Neural-network predictions for possibly hypothetical materials (not simulated directly)

compound & symmetry & system & method & defect formation energy [eV] \\
\hline
CCr₂GeN₂RbTc & #1 & neutral Ge vacancy (V_Ge), Ge-rich conditions & ML-r2SCAN & 1.59 \\
O₆Pt₃Tl & #65 & neutral Tl vacancy (V_Tl), Tl-rich conditions & ML-r2SCAN & 1.27 \\